Approximate values: calculated results with some random noise added.

Here the energy of the lowest-lying structure found with net charge 0 and pair distance 3.42 Å, referenced to the closest pair for N on O's site next to P on Ge's site in alpha-quartz GeO2 (P3121) is given by approximate DFT (r2SCAN) as about 0.77 eV.
Approximate DFT (r2SCAN) | the complex formed by substitutional Zr on the Al site and substitutional La on the Al site (Zr(Al)–La(Al)) in alpha-Al2O3 (R-3c) | energy of the lowest-lying structure found with net charge +1 and pair distance 3.85 Å, referenced to the closest pair | about 0.82 eV
For the complex formed by Te on a lattice site and B on a lattice site (Te(Si)–B(Si)) in Si, the approximate DFT (r2SCAN) energy of the lowest-lying structure found with net charge +1 and pair distance 3.85 Å, referenced to the closest pair is 0.0 eV.
In this work, the energy of the lowest-lying structure found with net charge +2 and pair distance 4.5 Å, referenced to the closest pair for the complex formed by substitutional Sn on the Ga site and substitutional Si on the Ga site (Sn(Ga)–Si(Ga)) in GaN at the approximate DFT (r2SCAN) level is about 0.0 eV.
The energy of the lowest-lying structure found with net charge 0 and pair distance 3.9 Å, referenced to the closest pair for the complex formed by substitutional Si on the Sc site and substitutional N on the O site (Si(Sc)–N(O)) in cubic Sc2O3 (Ia-3), according to approximate DFT (r2SCAN), is 0.3 eV.
Result for the complex formed by substitutional N on the O site and substitutional Hf on the Y site (N(O)–Hf(Y)) in C-type Y2O3, approximate DFT (r2SCAN) level, energy of the lowest-lying structure found with net charge 0 and pair distance 4.5 Å, referenced to the closest pair: about 0.4 eV.
The approximate DFT (r2SCAN) prediction for the energy of the lowest-lying structure found with net charge 0 and pair distance 3.15 Å, referenced to the closest pair of the complex formed by substitutional S on the C site and substitutional Mg on the Si site (S(C)–Mg(Si)) in 4H-SiC is 0.4 eV.
As for the complex formed by substitutional Se on the S site and substitutional C on the S site (Se(S)–C(S)) in molybdenite (MoS2) (P63/mmc) (remark: C_S–Se_S(-2) has its parts in two layers), the energy of the lowest-lying structure found with net charge -2 and pair distance 4.77 Å, referenced to the closest pair with approximate DFT (r2SCAN) comes out at 0.1 eV.
For the complex formed by substitutional W on the Hf site and substitutional C on the O site (W(Hf)–C(O)) in monoclinic HfZrO4 (Pc, ordered alloy), approximate DFT (r2SCAN) gives the energy of the lowest-lying structure found with net charge 0 and pair distance 4.74 Å, referenced to the closest pair as about 2.59 eV.
Approximate DFT (r2SCAN) predicts the energy of the lowest-lying structure found with net charge -2 and pair distance 5.01 Å, referenced to the closest pair for Te on As's site next to a vacancy of Ga in CuAu-I ordered InGaAs2 (P-4m2, an ordered alloy) to be about 0.5 eV.
If you need the energy of the lowest-lying structure found with net charge -2 and pair distance 4.56 Å, referenced to the closest pair for the complex formed by substitutional Li on the Zn site and substitutional Ag on the Zn site (Li(Zn)–Ag(Zn)) in ZnO, approximate DFT (r2SCAN) gives about -0.05 eV.
The approximate DFT (r2SCAN) prediction for the energy of the lowest-lying structure found with net charge -4 and pair distance 3.88 Å, referenced to the closest pair of C on O's site next to Mg on Zr's site in monoclinic ZrO2 (P21/c) is about -0.65 eV.
System: W on Mo's site next to a vacancy of S in 2H-MoS2 (P63/mmc); functional: approximate DFT (r2SCAN); energy of the lowest-lying structure found with net charge 0 and pair distance 5.08 Å, referenced to the closest pair: about 0.10 eV.
Our approximate DFT (r2SCAN) estimate of the energy of the lowest-lying structure found with net charge -2 and pair distance 3.85 Å, referenced to the closest pair for the complex formed by substitutional Zn on the Al site and substitutional Mg on the Al site (Zn(Al)–Mg(Al)) in alpha-Al2O3 (R-3c) is about -0.4 eV.
For a system consisting of the complex formed by substitutional Ge on the Al site and substitutional F on the O site (Ge(Al)–F(O)) in α-Al2O3, the approximate DFT (r2SCAN) energy of the lowest-lying structure found with net charge +2 and pair distance 4.16 Å, referenced to the closest pair is about -0.17 eV.
If you need the energy of the lowest-lying structure found with net charge +2 and pair distance 3.92 Å, referenced to the closest pair for the complex formed by substitutional Si on the Ga site and substitutional F on the O site (Si(Ga)–F(O)) in monoclinic InGaZnO4 (P2/m, ordered alloy), approximate DFT (r2SCAN) gives 0.21 eV.
The approximate DFT (r2SCAN) prediction for the energy of the lowest-lying structure found with net charge 0 and pair distance 5.67 Å, referenced to the closest pair of the complex formed by substitutional Si on the As site and substitutional S on the As site (Si(As)–S(As)) in GaAs is about 0.20 eV.
